tetragonal ordered MgSe0.2S0.8 (I4/mmm), promethium on the magnesium site (PmMg) by ML-HSE06 hybrid DFT (remark: further charges may be stable; 4f levels left out) => donor level (+/0) above Ev 3.4 eV
monoclinic SrMgSn2O6 (C2/c), tin vacancy (VSn) by ML-HSE06 hybrid DFT (remark: further charges may be stable) => donor level (+/0) above Ev 1.4 eV
La3IrO6 (R-3), interstitial La by ML-r2SCAN with HSE06 band edges (remark: further charges may be stable) => donor level (+/0) above Ev 1.2 eV
tetragonal MoOBr4 (I4), bromine-on-oxygen antisite (BrO) by ML-r2SCAN+rVV10 with HSE06 band edges (remark: further charges may be stable) => donor level (+/0) above Ev 1.2 eV
orthorhombic ordered Mg0.25Zn0.75O (Pmn2_1), hydrogen in an interstitial position (H_i) by ML-HSE06 hybrid DFT (remark: further charges may be stable) => donor level (+/0) above Ev 3.2 eV
GeO2 (Pbcn), interstitial Li by ML-HSE06 hybrid DFT (remark: further charges may be stable) => donor level (+/0) above Ev 4.0 eV
tetragonal Cs14Mg7Zr7Ta2O33 (I-4), fluorine on the oxygen site (FO) by ML-HSE06 hybrid DFT (remark: further charges may be stable) => donor level (+/0) above Ev 4.6 eV
tetragonal ordered GaP0.5As0.5 (P-4m2), phosphorus-on-gallium antisite (PGa) by ML-HSE06 hybrid DFT (remark: further charges may be stable) => donor level (+/0) above Ev 1.0 eV
trigonal ScAlTeO6 (P-31c), magnesium on the scandium site (MgSc) by ML-r2SCAN with HSE06 band edges (remark: further charges may be stable) => donor level (+/0) above Ev 0.5 eV
monoclinic calcium peroxide (C2/c), chlorine on the oxygen site (ClO) by ML-HSE06 hybrid DFT (remark: further charges may be stable) => donor level (+/0) above Ev 1.5 eV
Ba3Sr3Mg2Ta4O18 (P21/c), B on O's site by ML-HSE06 hybrid DFT (remark: further charges may be stable) => donor level (+/0) above Ev 3.5 eV
monoclinic Ac3In5O12 (C2/m), chlorine on the oxygen site (ClO) by ML-r2SCAN with HSE06 band edges (remark: further charges may be stable) => donor level (+/0) above Ev 3.2 eV
cubic ZrRuBeSi (F-43m), gallium on the beryllium site (GaBe) by ML-r2SCAN with HSE06 band edges (remark: further charges may be stable) => donor level (+/0) above Ev 1.2 eV
trigonal Hf3Mo4S14 (P312), sulfur vacancy (VS) by ML-r2SCAN+rVV10 with HSE06 band edges (remark: further charges may be stable) => donor level (+/0) above Ev 0.5 eV
trigonal K2Ti2Sn2O7 (P-3m1), fluorine on the oxygen site (FO) by ML-HSE06 hybrid DFT (remark: further charges may be stable) => donor level (+/0) above Ev 2.6 eV
La2O2(O2) (C2/m), Cl on O's site by ML-r2SCAN with HSE06 band edges (remark: further charges may be stable) => donor level (+/0) above Ev 2.0 eV
trigonal K2Zr(PO4)2 (P-3), oxygen vacancy (VO) by ML-DD-RSH-CAM (remark: further charges may be stable) => donor level (+/0) above Ev 4.7 eV
Y2Se3 (P-1), Y on Se's site by ML-r2SCAN+rVV10 with HSE06 band edges (remark: further charges may be stable) => donor level (+/0) above Ev 2.0 eV
tetragonal ordered Cd0.75Zn0.25Te (I-42m), lithium on the cadmium site (LiCd) by ML-r2SCAN+rVV10 with HSE06 band edges (remark: further charges may be stable) => donor level (+/0) above Ev 0.0 eV
LuPO4 (P6222), interstitial H by ML-HSE06 hybrid DFT (remark: further charges may be stable) => donor level (+/0) above Ev 4.5 eV
triclinic AgP15 (P-1), selenium on the phosphorus site (SeP) by ML-r2SCAN+rVV10 with HSE06 band edges (remark: further charges may be stable) => donor level (+/0) above Ev 1.2 eV
trigonal ordered Mg0.5Zn0.5O (P3m1), thulium on the zinc site (TmZn) by ML-HSE06 hybrid DFT (remark: further charges may be stable; 4f levels left out) => donor level (+/0) above Ev 3.5 eV
rhombohedral BiMgO3 (R3), interstitial oxygen (O_i) by ML-HSE06 hybrid DFT (remark: further charges may be stable) => donor level (+/0) above Ev 0.7 eV
orthorhombic Ca2Al2Hf2O9 (Pbcn), platinum on the calcium site (PtCa) by ML-DD-RSH-CAM (remark: further charges may be stable) => donor level (+/0) above Ev 3.4 eV
tetragonal copper gallium sulfide (I-42d), cobalt on the copper site (CoCu) by ML-r2SCAN with HSE06 band edges (remark: further charges may be stable) => donor level (+/0) above Ev 1.2 eV
Mg2HgS3 (Fdd2), La on Hg's site by ML-HSE06 hybrid DFT (remark: further charges may be stable) => donor level (+/0) above Ev 2.7 eV
Bi3ScO6 (Ia-3), Zr on Sc's site by ML-r2SCAN with HSE06 band edges (remark: further charges may be stable) => donor level (+/0) above Ev 2.8 eV
tetragonal ZnIn2SnP4 (I-42m), phosphorus vacancy (VP) by ML-r2SCAN with HSE06 band edges (remark: further charges may be stable) => donor level (+/0) above Ev 0.8 eV
monoclinic BaTiZn3Ge2N6 (Cm), nitrogen vacancy (VN) by ML-r2SCAN with HSE06 band edges (remark: further charges may be stable) => donor level (+/0) above Ev 1.9 eV
monoclinic ZnMn2O2(AsO4)2 (P2_1/c), aluminum on the zinc site (AlZn) by ML-HSE06 hybrid DFT (remark: further charges may be stable) => donor level (+/0) above Ev 2.2 eV
Ag2CdSnS4 (P-1), In on Cd's site by ML-DD-RSH-CAM (remark: further charges may be stable) => donor level (+/0) above Ev 1.8 eV
rhombohedral Co2Ge3Te3 (R-3), fluorine on the tellurium site (FTe) by ML-r2SCAN with HSE06 band edges (remark: further charges may be stable) => donor level (+/0) above Ev 0.7 eV